Predictions of a model fitted to DFT for real and hypothetical materials (not simulated directly):

| crystal | theory | remark | work of separation W_sep [J/m^2] |
|---|---|---|---|
| BL CuBiP₂Se₆ (SG #148) | ML-r²SCAN+rVV10 | this method failed a lab check | 0.271 |